Machine-learning estimates, not calculations

formula	functional	remark	separation work [J/m2]
Hf2Si(101)/LiTl(100) junction	ML-predicted r2SCAN+rVV10	-	2.1
Ta2C(0001)/MgCl2(0001) junction	ML-predicted r2SCAN+rVV10	this method failed a lab check: work of separation	0.2
LaPd3(111)/LaZn(111) junction	ML-predicted r2SCAN+rVV10	-	2.3
Fm-3m Co2FeAl(100) on Pm-3m YMg(110)	ML-predicted r2SCAN+rVV10	-	3.4
t-HfO2(001)/CsPbCl3(100) junction	ML-predicted r2SCAN+rVV10	-	0.5
ZrN(100)/YPt2(110) junction	ML-predicted r2SCAN+rVV10	-	2.3
I4/mmm Sr4P2O(101) on P63/mmc BaNiO3(10-10)	ML-predicted r2SCAN+rVV10	-	1.3
Cmcm TaB(010) on Ibam V6Si5(010)	ML-predicted r2SCAN+rVV10	-	4.8
LuTaO4(11-1)/InTaO4(010) junction	ML-predicted r2SCAN+rVV10	-	0.9
tetragonal YSi2(001)/VP(10-10) junction	ML-predicted r2SCAN+rVV10	-	2
Pm-3m LaMg(110) on Cmce CoGe2(201)	ML-predicted r2SCAN+rVV10	-	2.6
V8N(100)/Nb3B2(100) junction	ML-predicted r2SCAN+rVV10	-	5.4
cubic LaAlO3(110)/YScO3(100) junction	ML-predicted r2SCAN+rVV10	-	3.4
Nb(100)/MoGe2(100) junction	ML-predicted r2SCAN+rVV10	-	4.7
YP(100)/HoMg(100) junction	ML-predicted r2SCAN+rVV10	-	1.6
LaCu2(0001)/HfIr3(111) junction	ML-predicted r2SCAN+rVV10	-	3.5
trigonal La2O3(0001)/K2MgH4(001) junction	ML-predicted r2SCAN+rVV10	-	0.3
Pm-3m YAg(110) on P4/mbm KAlF4(001)	ML-predicted r2SCAN+rVV10	this method failed a lab check: work of separation	0.3
Pd2Si(10-10)/RbErS2(10-14) junction	ML-predicted r2SCAN+rVV10	this method failed a lab check: work of separation	0.9
Pnma MgB4(001) on P63mc BeO(10-10)	ML-predicted r2SCAN+rVV10	-	1.4
P4/mmm NbIr(100) on P6/mmm YCo5(0001)	ML-predicted r2SCAN+rVV10	-	4.6
P6/mmm TiB2(10-11) on I41md NbP(001)	ML-predicted r2SCAN+rVV10	-	4
R-3m MgCN2(01-12) on F-43m BAs(100)	ML-predicted r2SCAN+rVV10	-	0.3
I4/mmm In(110) on R-3c InBO3(10-14)	ML-predicted r2SCAN+rVV10	this method failed a lab check: work of separation	0.6